Estimates, from a fitted model

The room-temperature ML-estimated direct gap of O3 Rb2 Ti1 is 4.93 electron-volts.